The following values are all machine-learning estimates of the named functional's results, rather than calculations or measurements. Some random noise has been added.

In the case of Cu at an interstitial site in the first coordination shell of Ga substituting for Cd in CdTe (F-43m), the pair binding energy (neutral charge states, negative if unbound) from surrogate HSE06 is 0.5 eV.
Note that the surrogate r2SCAN relaxed work of separation (cost per unit area of detaching the film, with the impurity on the more favourable face) for YF3(010) (β-YF3 structure) covered first with H at a coverage of 0.46 ML and then with TiN(001) (remark: not checked against measurements) is 0.5 J/m2.
System: an interstitial Al atom where Ga meets Si(111) (remark: an idealized interface); functional: surrogate r2SCAN; segregation energy per dopant atom: about -2.1 eV.
For the relaxed adhesion energy (work per area to split the interface, minimized over which surface keeps the impurity) for the Re(0001)/zircon-type YVO4(100) stack with 13.5 atoms of C per square nanometre between the layers (remark: not checked against measurements), the surrogate r2SCAN value is about 0.2 J/m2.
The surrogate r2SCAN+rVV10 interfacial work of separation (both surfaces relaxed, impurity retained by the one that binds it more strongly) for Ta(110) deposited over Cl impurities at 2.9e14 cm⁻² on Sc2O3(110) (bixbyite structure) (remark: this method failed a lab check: a work of adhesion's change between two substrates) is about 1.1 J/m2.
The surrogate HSE06 functional places the neutral-pair binding energy (positive when the pair is more stable than its separate neutral parts) for the nearest-neighbour pair of the Ti interstitial and a single Pd atom replacing Cd in zinc-blende CdTe at 2.8 eV.
The entry for silicon containing the Pd_i defect attached to a complex of one vacancy and one Te on adjoining lattice sites records the surrogate HSE06 interstitial detachment energy (cost of moving the added interstitial far from the cluster, all species neutral) as 3.7 eV.
The surrogate HSE06 value of the interstitial binding energy (relative to the existing neutral cluster and a distant neutral interstitial, positive if bound) for the complex formed when an interstitial Hf atom joins the AlV complex in germanium is 2.64 eV.
For a defect pair in rhombohedral LaAlO3 with C on the O sublattice next to one Sn atom in place of a host Al atom, the surrogate HSE06 binding energy (energy released when two neutral defects form a neutral pair) is 3.7 eV.
Modelling the complex formed when the Cl interstitial joins a vacancy with four Sb on neighbouring lattice sites in silicon (remark: all defects neutral) with surrogate HSE06, one finds that the interstitial trapping energy is about 0.8 eV.
When Rh(001) on TiO2(110) (rutile structure) with S at a dose of 9.8e14 cm^-2 between them (remark: this method failed a lab check: a work of adhesion's change between two substrates) is treated with surrogate r2SCAN+rVV10, the work of separation (relaxed separated slabs minus the joined interface, per unit area, with the impurity on its preferred side) is about 0.56 J/m2.
Note on the nearest-neighbour pair of Fe on the Al sublattice and one Al atom in an interstitial position in Al2O3 (C2/m): association energy (energy released on pairing, with all species neutral) with surrogate HSE06 is 3.2 eV.
The short answer is that the surrogate HSE06 pair binding energy for the first-neighbour pair formed by substitutional H on the As site and the Zn interstitial in In0.5Ga0.5As, with In and Ga in alternate (001) planes (the real alloy is mostly random) (remark: all defects neutral) is 1.6 eV.
Checked the surrogate HSE06 pairwise binding energy for a pair of adjacent defects in SiGe (F-43m) comprising the In-on-Si substitution and a single Zr interstitial (remark: all defects neutral) and got 2.0 eV.
Surrogate r2SCAN predicts the relaxed separation energy per unit area for Cu(111) deposited over 11.9 H atoms per square nanometre on SrO-ended SrTiO3(001) (cubic perovskite structure) (remark: not checked against measurements) to be 0.4 J/m².
